Machine-learning estimates, not calculations

{"compound": "monoclinic Ga2O3", "system": "nearest-neighbour pair of the Ga interstitial and the Mo_Ga substitutional defect", "method": "ML-predicted HSE06", "remark": "shallow levels aren't counted", "+1/-1 level below the conduction band minimum [eV]": 0.03}
{"compound": "MgO", "space_group": "Fm-3m", "system": "N on O's site next to interstitial Co", "method": "ML-estimated HSE06", "remark": "shallow levels aren't counted", "charge transition level (+1/0) below the conduction band minimum [eV]": 2.66}
{"compound": "cubic Y2O3", "space_group": "Ia-3", "system": "complex of a cobalt interstitial and a lithium interstitial", "method": "ML-predicted HSE06", "remark": "shallow levels aren't counted", "+1/0 thermodynamic level below the CBM [eV]": 0.91}
{"compound": "rhombohedral LaAlO3", "system": "single P atom replacing La and Sr at a site normally held by La on neighbouring sites", "method": "ML-predicted HSE06", "remark": "shallow levels aren't counted", "ε(+1/-1) measured down from the conduction band edge [eV]": 2.03}
{"compound": "bixbyite In2O3", "system": "complex of a chromium atom at an interstitial site and interstitial nickel", "method": "ML-predicted HSE06", "remark": "shallow levels aren't counted", "energy of the +4/+3 transition below the conduction band bottom [eV]": 1.17}
{"compound": "wurtzite AlN", "space_group": "P63mc", "system": "complex of a N interstitial and a Ni_i interstitial", "method": "ML-estimated HSE06", "remark": "shallow levels aren't counted", "CBM-referenced depth of ε(-1/-3) [eV]": 0.61}
{"compound": "InGaZnO4", "space_group": "P2/m", "system": "Ag on Ga's site next to Hf on In's site, an ordered alloy", "method": "surrogate HSE06", "remark": "shallow levels aren't counted", "+1/0 thermodynamic level below the CBM [eV]": 2.37}
{"compound": "α-quartz SiO2", "system": "Li-on-Si substitution with the Ga_Si substitutional defect as its nearest neighbour", "method": "estimated HSE06", "remark": "shallow levels aren't counted", "distance of the +1/0 level below the conduction band [eV]": 6.54}
{"compound": "α-quartz GeO2", "system": "Ge-on-O substitution directly beside the S-on-O substitution", "method": "ML-HSE06", "remark": "shallow levels aren't counted", "transition level below conduction band (-1/-2) [eV]": 0.88}
{"compound": "monoclinic HfO2", "system": "complex of iron in place of one hafnium atom and substitutional indium on the hafnium sublattice", "method": "ML-estimated HSE06", "remark": "shallow levels aren't counted", "depth of the 0/-1 level below the CBM [eV]": 4.71}
{"compound": "monoclinic ZrO2", "space_group": "P21/c", "system": "complex of substitutional As on the O site and one Sr atom in place of a host Zr atom at nearest-neighbour separation", "method": "estimated HSE06", "remark": "shallow levels aren't counted", "ε(0/-1) measured down from the conduction band edge [eV]": 2.53}
{"compound": "beta-Si3N4", "system": "O_N-Y_Si complex", "method": "ML-estimated HSE06", "remark": "shallow levels aren't counted", "+1/0 transition level relative to the CBM (downward) [eV]": 5.6}